Neural-network predictions for known or invented materials (not calculations).

We ran ML-DFT (r2SCAN) on the (111) surface of Fe2Al (I4/mcm) and found that its vacuum work function is 4.28 eV.
When the YMg2Cu3 (11-23) surface (P63/mmc, #194) is calculated with ML-DFT (r2SCAN), the vacuum work function is 3.51 eV.
When the InAuBi (10-12) surface (P63/mmc, #194) is calculated with ML-DFT (r2SCAN), the vacuum work function is 4.16 eV.
When the (110) surface of CoNi8Ir2 (C2/m) is calculated with ML-DFT (r2SCAN), the vacuum work function is 4.62 eV.
We ran ML-DFT (r2SCAN) on the In (11-20) surface (P6/mmm, #191) and found that its vacuum work function is 3.94 eV.
When the Ti3In (210) surface (Pm-3m, #221) is calculated with ML-DFT (r2SCAN), the vacuum work function is 3.98 eV.
We ran ML-DFT (r2SCAN) on the BaInGa (0001) surface (P-6m2, #187) and found that its vacuum work function is 1.53 eV.
When the Ta3SiTe6 (210) surface (Pnma, #62) is calculated with ML-DFT (r2SCAN), the vacuum work function is 4.77 eV.